Wherever a method is named below, the value is a machine-learned estimate of what it would give, not a calculation or measurement. Some random noise has been added.

In ML-predicted r2SCAN+rVV10, the work of separation after relaxation associated with the interface between Sr(111) and Al-ended V2AlC(0001) (211 MAX structure) containing C at a dose of 5.2e14 cm^-2 (remark: this method has passed no lab check, and failed one on pairs that react) is 1.5 J/m².
Within ML-predicted r2SCAN+rVV10, the relaxed work of adhesion for the interface between Ir(111) and baddeleyite-type ZrO2(-111) containing P at 11.3 atoms per nm² (remark: this method failed a lab check: a work of adhesion's change between two substrates) comes to 0.89 J/m2.
Estimated relaxed work of separation (impurity left on the energetically preferred surface) for Cu(111) on Ti-ended aluminium diboride-type TiB2(0001) with 1.3e15 F atoms per square centimetre between them (remark: not checked against measurements) (ML-predicted r2SCAN): 0.03 J/m².
For the relaxed separation energy per unit area for the Pd(111)/spinel-type MgAl2O4(001) interface with Cl impurities at 1.4e15 cm⁻² (remark: not checked against measurements), the ML-predicted r2SCAN value is 0.1 J/m2.
In the ML-predicted r2SCAN description of the W(110)/CrB-type NbB(010) boundary decorated with 7.2e14 Cl atoms per square centimetre (remark: not checked against measurements), the relaxed interfacial work of separation is 0.21 J/m2.
Turning to B-ended AlB2(0001) (aluminium diboride structure) coated with Al(001), with 1.09 ML of Zr at the boundary (remark: not checked against measurements), the ML-predicted r2SCAN work of separation (relaxed, with the impurity staying on whichever surface gives the lower energy) amounts to 3.07 J/m².
In ML-predicted r2SCAN, the relaxed film-substrate work of separation associated with the Pd(111)/rock salt-type TiN(001) interface after the addition of 7.8e14 Cl atoms per square centimetre (remark: not checked against measurements) is 0.31 J/m².
With ML-predicted r2SCAN, the relaxed work of adhesion for Ru(0001) deposited over C at 2/3 monolayer coverage on X2 oxyorthosilicate-type Y2SiO5(-111) (remark: not checked against measurements) is about 1.0 J/m².
For the work of separation (relaxed, with the impurity staying on whichever surface gives the lower energy) for the Nb(110)/SrO-ended cubic perovskite-type SrTiO3(001) junction incorporating B at 0.80 monolayer coverage (remark: this method failed a lab check: a work of adhesion's change between two substrates), the ML-predicted r2SCAN+rVV10 value is 1.7 J/m2.
As for the Cu(001)/C40-type TaSi2(0001) interface with 0.60 ML of Cl (remark: this method has passed no lab check, and failed one on pairs that react), the film-substrate work of separation (including relaxation, with the impurity remaining on the surface where it is more stable) with ML-predicted r2SCAN+rVV10 comes out at about 1.1 J/m2.
Within the ML-predicted r2SCAN+rVV10 approximation, the work of separation for the In(101)/C-ended ζ-Fe2N-type W2C(110) interface with 2.5 atoms/nm² of O (remark: this method has passed no lab check, and failed one on pairs that react) takes the value about 1.6 J/m².
Q: What is the ML-predicted r2SCAN work of separation for W(110) in contact with TiN(110) (rock salt structure) across an interface containing F at 2.0 atoms per nm² (remark: not checked against measurements)? A: 2.0 J/m².
For the Cu(001)-on-C-ended WC(0001) (tungsten carbide structure) interface carrying a sheet density of 9.8e14 N atoms per cm² (remark: this method has passed no lab check, and failed one on pairs that react), the interfacial work of separation (both surfaces relaxed, impurity retained by the one that binds it more strongly) at the ML-predicted r2SCAN+rVV10 level of theory is 2.7 J/m².
